| Crystal | Space group | Case | Functional | Remark | Result |
|---|---|---|---|---|---|
| HfAu3Al | Pm-3m | - | ML-r²SCAN | - | E_form -0.36 eV atom⁻¹ |
| LiGaN | P-3m1 | (10-10)-oriented surface, from the bulk band edges | ML-HSE | - | valence band maximum below the vacuum level 3.34 eV |
| WB2(10-12)/Nd2O2Se(01-11) stack | - | - | ML-r2SCAN+rVV10 | this method failed a lab check | interface separation energy 1.42 J/m² |
| La | P63/mmc | Sc as a dilute alloying solute | ML-r²SCAN | - | solution energy relative to the elemental solute 0.28 eV |
| Hf2Ti10Sn5Mo2Pd2 | Pmmm | - | ML-r²SCAN | - | ωp 2.13 eV |
| SrxPb1−xHfO3 (x = 0.5)/LaxBi1−xLuO3 (x = 0.5) interface, (001) orientation, at the in-plane lattice constant of SrTiO3 | - | - | an ML model of a dielectric-dependent hybrid + SOC | this method failed a lab check | conduction-band edge of the second layer above that of the first layer 0.08 eV |
| hexagonal CdS(10-10)/RbErO2(10-14) heterojunction | - | - | ML-r2SCAN+rVV10 with HSE06 band edges | 4f levels left out | valence-band edge of the film above that of the substrate 0.06 eV |
| amorphous SiO2/HfO2 stack with an oxide layer whose cations are 75% lanthanum and 25% actinium | - | - | ML-r²SCAN | a learned potential made the glass; this method failed a lab check; the HfO2 is largely crystalline | Vth change -0.637 V |
| GaSb/In0.1875Al0.8125As0.6875Sb0.3125 interface, (001) orientation, at the in-plane lattice constant of GaAs | - | - | ML-HSE06 + SOC | this method failed a lab check | valence-band edge of the first layer above that of the second layer 0.99 eV |
| CsHgF3(110)/Ba3V2O8(01-12) heterojunction | - | - | ML-r2SCAN+rVV10 with HSE06 band edges | - | valence-band edge of the film above that of the substrate -0.12 eV |
| CsNa2Fe3N3 | C2/m | - | ML-r²SCAN | - | mh 1.67 m_e |
| ordered Mg2Se0.5S2.5 | C2/m | - | ML-r²SCAN | - | E_form -1.25 eV atom⁻¹ |
| Al5As3S3 | Pmc21 | O on As's site | an ML model of the study of a defect (r2SCAN+rVV10, against HSE06's band edges, with one trapped carrier's self-interaction removed) | further charges may be stable | formation energy of the defect with the Fermi level at mid-gap, under growth conditions that favour it 2.15 eV |
| LaMg6Ta4 | P-6m2 | (20-21)-oriented surface | ML-r²SCAN | - | surface energy γ 1.17 J/m² |
| SmGa6Te6 | P-4 | - | ML-r2SCAN+rVV10 | - | ωp 2.36 eV |
| solid solution of bromine in silver at a temperature of 500 K | - | - | ML-r²SCAN | - | free energy of grain boundary segregation -0.55 eV |